Surrogate-model predictions for known or invented materials (not calculations):

According to ML-r2SCAN, Ba2HfOsO6 (Fm-3m, cubic) has a crystallographic density Dx of 8.95 g/cc. At the ML-r2SCAN level, BaAg2SiSe2S2 (C2, monoclinic) shows an intensity of the strongest IR band of 504 km/mol. At the ML-r2SCAN+rVV10 level, SmClO (P2/c, monoclinic) shows an isochoric specific heat capacity (298 K) of 0.323 J/g·K. At the ML-r2SCAN level, Mg2Zr2TaZn2Ni2 (P-43m, cubic) shows a lowest-energy plasmon of 15.2 eV. According to ML-r2SCAN, a neutral Pd-site vacancy in Y4CoPd11 (I4/mmm, tetragonal) (Pd-rich conditions) has an unrelaxed defect formation energy of 1.20 eV. According to ML-r2SCAN+rVV10 with HSE06 band edges, a SrSe(100)/CuGaS2(101) stack has a ΔEc (SrSe relative to CuGaS2) of 0.48 eV. According to ML-r2SCAN, La2VIn2 (C2/m, monoclinic) has an ε2^inter(0.5 eV) of 44.1. According to ML-r2SCAN+rVV10, ordered Cs1.5Rb0.25Na0.25Te (P-3, trigonal) has a crystallographic density Dx of 3.95 g/cc.